Within ML-DD-r2SCANH with spin-orbit coupling, RbLi3Ti3Si4Bi4O23 in P-1 is found to have a smallest vertical gap relative to the band gap E_g, both from DD-r2SCANH of 0.031 eV.

Ca₂SnBr₆ (calcium tin bromide) in R-3, rhombohedral was studied in ML-DD-r2SCANH with spin-orbit coupling, where its smallest vertical gap relative to the band gap E_g, both from DD-r2SCANH equals 0.035 eV.

Cs₂NaCeH₆ (cesium sodium cerium hydride) in P-4, tetragonal was studied in ML-DD-r2SCANH with spin-orbit coupling, where its smallest vertical gap relative to the band gap E_g, both from DD-r2SCANH equals 0.040 eV.

Within ML-DD-r2SCANH, YSO4Cl in C2/m is found to have a smallest vertical gap relative to the band gap E_g, both from DD-r2SCANH of 0.097 eV.

Fr₂PbO₂ (francium lead oxide) in C2/c, monoclinic was studied in ML-DD-r2SCANH with spin-orbit coupling, where its smallest vertical gap relative to the band gap E_g, both from DD-r2SCANH equals 0.050 eV.

Within ML-DD-r2SCANH with spin-orbit coupling, BaLa₂Se₄ (barium lanthanum selenide) in Cmcm, orthorhombic is found to have a smallest vertical gap relative to the band gap E_g, both from DD-r2SCANH of 0.051 eV.

SrAg₂GeS₄ in I222, orthorhombic was studied in ML-DD-r2SCANH with spin-orbit coupling, where its smallest vertical gap relative to the band gap E_g, both from DD-r2SCANH equals 0.318 eV.

Within ML-DD-r2SCANH with spin-orbit coupling, Pd(N₃)₂ in C2, monoclinic is found to have a smallest vertical gap relative to the band gap E_g, both from DD-r2SCANH of 0.103 eV.

Ba9Zn2CdO12 in P312 was studied in ML-DD-r2SCANH with spin-orbit coupling, where its smallest vertical gap relative to the band gap E_g, both from DD-r2SCANH equals 0.025 eV.

Cs2GeSe3 in C2/m was studied in ML-DD-r2SCANH with spin-orbit coupling, where its smallest vertical gap relative to the band gap E_g, both from DD-r2SCANH equals 0.090 eV.

NaCrF₆ (sodium chromium fluoride) in Pmn2₁, orthorhombic was studied in ML-DD-r2SCANH with spin-orbit coupling, where its smallest vertical gap relative to the band gap E_g, both from DD-r2SCANH equals 0.000 eV.

Within ML-DD-r2SCANH with spin-orbit coupling, LaAgF₄ (lanthanum silver fluoride) in P3, trigonal is found to have a smallest vertical gap relative to the band gap E_g, both from DD-r2SCANH of 0.021 eV.

TlSbO2 in C2/c was studied in ML-DD-r2SCANH with spin-orbit coupling, where its smallest vertical gap relative to the band gap E_g, both from DD-r2SCANH equals 0.637 eV.

Within ML-DD-r2SCANH with spin-orbit coupling, K2BaV4O12 in P4/nbm is found to have a smallest vertical gap relative to the band gap E_g, both from DD-r2SCANH of 0.011 eV.

Within ML-DD-r2SCANH, K₃TbF₆ (potassium terbium fluoride) in I4/mmm, tetragonal (remark: 4f levels left out) is found to have a smallest vertical gap relative to the band gap E_g, both from DD-r2SCANH of 0.018 eV.

Within ML-DD-r2SCANH with spin-orbit coupling, Sb3VO7 in P-1 is found to have a smallest vertical gap relative to the band gap E_g, both from DD-r2SCANH of 0.081 eV.

Within ML-DD-r2SCANH with spin-orbit coupling, K₂NaLaH₆ (potassium sodium lanthanum hydride) in Fm-3m, cubic is found to have a smallest vertical gap relative to the band gap E_g, both from DD-r2SCANH of 0.128 eV.

Within ML-DD-r2SCANH with spin-orbit coupling, GaInBr6 in Pmn21 is found to have a smallest vertical gap relative to the band gap E_g, both from DD-r2SCANH of 0.005 eV.

Within ML-DD-r2SCANH, Na₅Nd₄Si₄O₁₆F in I-4, tetragonal (remark: 4f levels left out) is found to have a smallest vertical gap relative to the band gap E_g, both from DD-r2SCANH of 0.031 eV.

Within ML-DD-r2SCANH with spin-orbit coupling, NaHgBr3 in Pnma is found to have a smallest vertical gap relative to the band gap E_g, both from DD-r2SCANH of 0.010 eV.

Within ML-DD-r2SCANH with spin-orbit coupling, Ca₂CdAs₂ (calcium cadmium arsenide) in P3m1, trigonal is found to have a smallest vertical gap relative to the band gap E_g, both from DD-r2SCANH of 0.000 eV.

K₃Sr₂PaO₆ (potassium strontium protactinium oxide) in C2/m, monoclinic was studied in ML-DD-r2SCANH with spin-orbit coupling, where its smallest vertical gap relative to the band gap E_g, both from DD-r2SCANH equals 0.057 eV.

Within ML-DD-r2SCANH with spin-orbit coupling, Ba3SnO5 in I4/mcm is found to have a smallest vertical gap relative to the band gap E_g, both from DD-r2SCANH of 0.001 eV.

Ba3SnTe in Pnma was studied in ML-DD-r2SCANH with spin-orbit coupling, where its smallest vertical gap relative to the band gap E_g, both from DD-r2SCANH equals 0.022 eV.